Properties predicted by machine learning for real and hypothetical materials (not first-principles results)

ML-r2SCAN+rVV10 run on single-layer WSi2N4/VSe2 interface finished: unrelaxed work of separation W_sep = 0.31 J/m²
ML-r2SCAN+rVV10 run on single-layer phosphorene/Re (10-10) interface finished: unrelaxed work of separation W_sep = 4.82 J/m²
ML-r2SCAN+rVV10 run on single-layer PtSe2/Sb (0001) interface finished: unrelaxed work of separation W_sep = 0.27 J/m²
ML-r2SCAN+rVV10 run on single-layer Sb2Te3/TiSe2 interface finished: unrelaxed work of separation W_sep = 0.27 J/m²
ML-r2SCAN+rVV10 run on monolayer PtS2 on Cd(10-10) finished: unrelaxed work of separation W_sep = 0.51 J/m²
ML-r2SCAN+rVV10 run on single-layer MoTe2/Cu3Au (111) interface finished: unrelaxed work of separation W_sep = 0.89 J/m²
ML-r2SCAN+rVV10 run on single-layer SnS2/TiN (110) interface finished: unrelaxed work of separation W_sep = 4.40 J/m²
ML-r2SCAN+rVV10 run on single-layer GaSe/Ta (110) interface finished: unrelaxed work of separation W_sep = 4.20 J/m²
ML-r2SCAN+rVV10 run on single-layer HfSe2/TiSe2 interface finished: unrelaxed work of separation W_sep = 0.25 J/m²
ML-r2SCAN+rVV10 run on monolayer GeS on CoSi2(110) finished: unrelaxed work of separation W_sep = 1.81 J/m²
ML-r2SCAN+rVV10 run on single-layer ZrSe2/TiC (100) interface finished: unrelaxed work of separation W_sep = 0.54 J/m²
ML-r2SCAN+rVV10 run on single-layer arsenene/Tl (10-10) interface finished: unrelaxed work of separation W_sep = 0.42 J/m²
ML-r2SCAN+rVV10 run on monolayer MoTe2 on VSe2 finished: unrelaxed work of separation W_sep = 0.34 J/m²
ML-r2SCAN+rVV10 run on single-layer SnO/IrO2 (110) interface finished: unrelaxed work of separation W_sep = 2.11 J/m²
ML-r2SCAN+rVV10 run on monolayer Sb2Te3 on Os(0001) finished: unrelaxed work of separation W_sep = 2.02 J/m²
ML-r2SCAN+rVV10 run on single-layer WSi2N4/As (0001) interface finished: unrelaxed work of separation W_sep = 0.27 J/m²
ML-r2SCAN+rVV10 run on single-layer BiOCl/Ru (11-20) interface finished: unrelaxed work of separation W_sep = 0.87 J/m²
ML-r2SCAN+rVV10 run on single-layer SnSe2/Au (111) interface finished: unrelaxed work of separation W_sep = 0.79 J/m²
ML-r2SCAN+rVV10 run on monolayer ZrS2 on Ta2Se finished: unrelaxed work of separation W_sep = 0.43 J/m²
ML-r2SCAN+rVV10 run on monolayer Sb2Te3 on IrO2(110) finished: unrelaxed work of separation W_sep = 1.44 J/m²
ML-r2SCAN+rVV10 run on monolayer Bi2Se3 on ZrSiS finished: unrelaxed work of separation W_sep = 0.30 J/m²
ML-r2SCAN+rVV10 run on monolayer MoSSe (Se side down) on HfSiS finished: unrelaxed work of separation W_sep = 0.30 J/m²
ML-r2SCAN+rVV10 run on monolayer HfSe2 on Cu(111) finished: unrelaxed work of separation W_sep = 0.88 J/m²
ML-r2SCAN+rVV10 run on single-layer GaSe/RuO2 (110) interface finished: unrelaxed work of separation W_sep = 0.35 J/m²
ML-r2SCAN+rVV10 run on single-layer TiS3/Nb2CS2 interface finished: unrelaxed work of separation W_sep = 0.31 J/m²
ML-r2SCAN+rVV10 run on single-layer HfSe2/Mo (111) interface finished: unrelaxed work of separation W_sep = 1.67 J/m²
ML-r2SCAN+rVV10 run on monolayer ZrNCl on Td-WTe2 finished: unrelaxed work of separation W_sep = 0.22 J/m²
ML-r2SCAN+rVV10 run on single-layer MoSe2/RuO2 (110) interface finished: unrelaxed work of separation W_sep = 0.42 J/m²
ML-r2SCAN+rVV10 run on single-layer ZrNCl/Ta (100) interface finished: unrelaxed work of separation W_sep = 1.16 J/m²
ML-r2SCAN+rVV10 run on single-layer WSi2N4/PdBi2 interface finished: unrelaxed work of separation W_sep = 0.31 J/m²
ML-r2SCAN+rVV10 run on single-layer HfS2/Rh (110) interface finished: unrelaxed work of separation W_sep = 2.09 J/m²
ML-r2SCAN+rVV10 run on single-layer MoS2/NiTe2 interface finished: unrelaxed work of separation W_sep = 0.30 J/m²